A fitted model's guesses:

triclinic SnPdCa in P1, No. 1
functional: ML-r²SCAN
Q_LSP (−ε′/ε″) at 633 nm: 0.22

Sc2AgIr in Fm-3m
functional: ML-r²SCAN
Q_LSP (−ε′/ε″) at 633 nm: 0.16